Rough figures, taken from calculations and perturbed at random

Q: What does approximate HSE06 give for Zn on the Ga sublattice with a single N vacancy as its nearest neighbour in wurtzite GaN?
A: The binding energy for all-neutral constituents is 3.85 eV.